Approximate values from a learned model (not first-principles results)

ML-r2SCAN with HSE06 band edges run on monoclinic Ba8In8O19 (space group Cm, No. 8), C_O defect, growth conditions most conducive to defect formation (remark: further charges may be stable) finished: defect formation enthalpy with the Fermi energy at midgap = 3.91 eV
ML-DFT (r2SCAN) run on tetragonal LaMgPO(102) surface (space group P4/nmm, No. 129), from the bulk band edges finished: IP = 4.20 eV
ML-DFT (r2SCAN) run on Er2Rh3Sn5 (space group Ibam), (321) surface finished: adsorption energy E_ads of H at the r2SCAN level = -0.39 eV
ML-DFT (r2SCAN) run on trigonal BeMg2As2(10-12) surface (space group P-3m1, No. 164), from the bulk band edges finished: IP = 4.42 eV
ML-DFT (r2SCAN) run on a-HfSiO4/Ti3Fe interface, with 4.5 interfacial O atoms per nm² (remark: a learned potential made the glass; this method failed a lab check) finished: EWF = 4.02 eV
ML-r2SCAN+U run on tetragonal FeScSeO6 (space group P4_2nm, No. 102) (remark: without LO-TO splitting) finished: highest optical phonon frequency at Γ = 787 1/cm
ML-r2SCAN with HSE06 band edges run on monoclinic Sr4CrNbO8 (space group P2_1/c, No. 14), Nb_Cr defect, growth conditions most conducive to defect formation (remark: further charges may be stable) finished: defect formation enthalpy with the Fermi energy at midgap = -0.36 eV
ML-r2SCAN with HSE06's shift run on amorphous Si68Al24Cr8 oxide (remark: a learned potential made the glass; this method failed a lab check) finished: estimated Tauc gap = 4.93 eV
an ML model of a calculation of effective masses (r2SCAN on HSE06's structure, without spin-orbit coupling) run on Ti3CO8 (space group P-4m2) finished: ⟨mh*⟩ = 2.65 mₑ
ML-r2SCAN+rVV10 with HSE06 band edges run on R-3c Al2O3(01-12) on P-4m2 AlGaAs2(100) [zincblende (110)] finished: hole barrier from Al2O3 into AlGaAs2 = -4.03 eV
ML-r2SCAN+D4 run on orthorhombic ordered Ba0.4Ca0.6ScCuTeS2(110) surface (space group I222, No. 23) finished: IP = 4.63 eV
ML-DFT (r2SCAN) run on a-HfO2/AuMg interface (remark: a learned potential made the glass; this method failed a lab check) finished: EWF = 3.50 eV
ML-DFT (r2SCAN) run on tetragonal MgPtCuZn(001) surface (space group I-4m2, No. 119) finished: surface energy per unit area = 1.42 J m⁻²
ML-HSE06 with spin-orbit coupling where it matters, over all directions run on triclinic SrMg3In2Ag2Se8 (space group P-1, No. 2) finished: average electron effective mass = 0.220 mₑ
ML-r2SCAN+rVV10 run on Tl(0001) on HfC(110) (rock salt structure) (remark: this method failed a lab check) finished: interfacial cleavage energy = 2.09 J m⁻²
ML-DFT (r2SCAN) run on a-SiO2–Y2O3 (82.4 mol% SiO2, 17.6 mol% Y2O3) (remark: a learned potential made the glass) finished: formation energy per atom = -3.17 eV atom⁻¹
ML-r2SCAN+rVV10 run on monoclinic BeNiP2S6 (space group P2_1, No. 4) finished: E_form = -0.49 eV atom⁻¹
ML-DFT (r2SCAN) run on monoclinic La4Ir2Cu5 (space group P2/m, No. 10) finished: estimated E_gap = 0.00 eV
ML-DFT (r2SCAN) run on monoclinic SrBiZnF7 (space group P2_1/c, No. 14) finished: high-frequency dielectric constant ε∞ (r2SCAN) = 2.62
ML-DFT (r2SCAN) run on orthorhombic Sc2Au3Pt3 (space group Pmmm, No. 47) finished: E_form = -0.88 eV atom⁻¹
ML-DFT (r2SCAN) run on hexagonal Tm2AlB2 (space group P-6m2, No. 187) finished: intrinsic resistivity at 300 K = 27.0 μΩ·cm
ML-r2SCAN+rVV10 run on amorphous C46Al45Y9 oxide (remark: a learned potential made the glass) finished: Young's modulus = 83 GPa
ML-DFT (r2SCAN) run on Cd6As2P4O21 (space group P-31m) finished: average LTC at 300 K excluding isotope scattering, from r2SCAN Boltzmann transport calculations = 2.06 W/(m K)
ML-r2SCAN+rVV10 run on 1L-SnSe/AuAl2(111) finished: unrelaxed interfacial cleavage energy = 1.16 J m⁻²
ML-DFT (r2SCAN) run on monoclinic TiGe23N32(100) surface (space group C2/m, No. 12) finished: surface energy per unit area = 1.69 J m⁻²
ML-DFT (r2SCAN) run on Mg2FeCo4Ge3 (space group P-4m2), Fe and Ge on each other's sites, charge: 0 finished: formation energy of a close antisite pair = 0.59 eV
ML-r2SCAN+rVV10 run on SrAs3 (space group Pm-3m) finished: E_form = -0.53 eV atom⁻¹
ML-DFT (r2SCAN) run on tetragonal YGd(TaO4)2 (space group I-4m2, No. 119) (remark: without LO-TO splitting) finished: highest optical phonon frequency at Γ = 870 1/cm
ML-DFT (r2SCAN) run on tetragonal NdGa4Sn12 (space group P4_2/mmc, No. 131) finished: G = 13.5 GPa
ML-DFT (r2SCAN) run on Hf5Ga4Si (space group P4/mmm) finished: E_form = -0.50 eV atom⁻¹
ML-DFT (r2SCAN) run on rhombohedral Sc2Ti6Si2O(VO4)12 (space group R-3, No. 148) finished: G = 38.2 GPa
ML-DFT-PBEsol run on Sr2AuGePd2 (space group Fmmm) finished: intrinsic resistivity at 300 K = 29.9 μΩ·cm